Neural-network predictions for materials that may not exist

We ran ML-r2SCAN+rVV10 on a two-layer CrBr3 slab (remark: this method failed a lab check) and found that its work of separation is 0.202 J/m2.
When BaRa5Ti3Hg3Sb5 (space group P4/nbm) is calculated with ML-r2SCAN+rVV10, the shear modulus is 18.1 GPa.
We ran ML-r²SCAN on MgGa7 (space group Fm-3m) and found that its formation enthalpy is 0.07 eV atom⁻¹.
We ran ML-HSE06 on LiAl3P2S2 (space group No. 115) and found that its high-frequency dielectric constant is 5.38.
When Cu2Ta3S6 (space group No. 36) is calculated with ML-HSE06, the predicted energy gap is 0.00 eV.
We ran ML-r2SCAN+rVV10 on the (30-4) Ca2Be3Se4S surface (space group No. 4) and found that its surface energy is 0.60 J/m2.
When melt-quenched amorphous 56ZrO2–44SrO (mol%) is calculated with ML-r2SCAN with HSE06's shift (remark: a learned potential made the glass; this method failed a lab check), the predicted Tauc gap is 5.24 eV.
We ran ML-PBEsol on Sr5Zr2Al10In5 (space group Fmm2) and found that its bulk modulus B_0 is 54 GPa.